Estimates from a network trained on simulations (not first-principles results):

| Formula | Symmetry | Method | Remark | Estimated E_gap [eV] |
|---|---|---|---|---|
| Na2S3Zr | #63 | ML-DFT (r2SCAN) | - | 1.91 |
| La4PdSn | #11 | ML-DFT (r2SCAN) | - | 0.00 |
| BHfU4 | #191 | ML-DFT (LDA) | - | 0.00 |
| Sc3Lu2Ga3O12 | Ia-3d | ML-DFT (r2SCAN) | - | 4.13 |
| AuBi3Ca4O2Ta2 | #107 | ML-r2SCAN+rVV10 | - | 0.00 |
| AuNi4Tm | #216 | ML-DFT (r2SCAN) | 4f levels left out | 0.00 |
| BaCr2S8Sn | #2 | ML-DFT (r2SCAN) | - | 0.37 |
| Au8Ba3Pt7 | #189 | ML-DFT (r2SCAN) | - | 0.00 |
| FeGe3O8Rb | #2 | ML-r2SCAN+U | - | 3.49 |
| As4CaMg5 | #12 | ML-r2SCAN+rVV10 | - | 1.10 |
| Ba2NZn | #160 | ML-r2SCAN+rVV10 | - | 0.00 |
| AgCu2SbSe4 | I-42m | ML-r2SCAN+rVV10 | - | 0.00 |